Surrogate-model predictions for known or invented materials:

Calculations on amorphous Ge36Se46Si18 with ML-r²SCAN+rVV10 (remark: a learned potential made the glass) yield an energy of formation ΔEf of -0.14 eV per atom.
With ML-r²SCAN+rVV10, we obtain for BL Nb3Br8 (remark: this method failed a lab check) a reversible work of separation per unit interface area of 0.235 J/m^2.
With ML-r²SCAN, we obtain for amorphous SiO2/HfO2 with an oxide layer of 75% Ge and 25% Sr (remark: a learned potential made the glass; this method failed a lab check; the HfO2 is largely crystalline) a Vt shift of -0.407 V.
With ML-r²SCAN with HSE06's shift, we obtain for amorphous Si0.58Zn0.42OxNy (N/(N+O) = 0.06) (remark: a learned potential made the glass; this method failed a lab check) a predicted E_Tauc of 4.35 eV.
With ML-r²SCAN, we obtain for amorphous Si0.54Na0.39Al0.07O1.38 (remark: a learned potential made the glass) an ε(0) of 5.73.
Calculations on amorphous B7Fe50P14Si29 with ML-r²SCAN (remark: a learned potential made the glass) yield a mass density (ρ) of 5.97 g/cc.
With ML-r²SCAN+rVV10, we obtain for a pair of Bi_Ga and Ga_Bi antisite defects in Bi3GaS6 [P21/m] (charge: 0) a total energy change on exchanging the positions of two nearby atoms of 1.19 eV.
With ML-r²SCAN, we obtain for crystalline HfW on amorphous ZrO2 (remark: a learned potential made the glass; this method failed a lab check) a WF_eff of 3.62 eV.
Calculations on amorphous Ge32S51Se17 with ML-r²SCAN with HSE06's shift (remark: a learned potential made the glass; this method failed a lab check) yield a predicted E_Tauc of 2.09 eV.
Calculations on ScCu deposited on 4H-SiC(0001) with ML-r²SCAN yield an interfacial energy σ of 1.00 J/m^2.
Calculations on AlCu2Zn2 [Cmc21] with ML-r²SCAN yield a predicted band gap Eg of 0.00 eV.
With ML-r²SCAN with HSE06 band edges, we obtain for LaOs2 deposited on AlN(10-10) (remark: this method failed a lab check) a Schottky barrier to the conduction band of 2.87 eV.
Calculations on Ta alloyed with Tl (T = 450 K) with ML-r²SCAN yield a grain boundary segregation free energy of -0.55 eV.
With ML-r²SCAN+U, we obtain for Co2O10P3 [P-1] an effective mass of holes of 12.8 m0.
Calculations on Mg7Pd4Pt23 [Cmmm] with ML-r²SCAN yield a ΔEf of -0.52 eV per atom.
With ML-r²SCAN, we obtain for the (110) surface of Sc3Te [I-42m] a WF of 3.21 eV.